Properties predicted by machine learning for known or invented materials

Crystal & Space group & Functional & Shear elastic modulus [GPa] \\
\hline
GeSiTe₃ & No. 160 & ML-r2SCAN & 11.3 \\
Al₃Nb₂Hf₆Ca₃N & No. 3 & ML-r2SCAN & 45.8 \\
MnNiNd₂Ca₂O₈ & No. 67 & ML-r2SCAN & 80 \\
C₁₀H₁₈BaN₂O₁₈ & No. 12 & ML-r²SCAN+rVV10 & 11.3 \\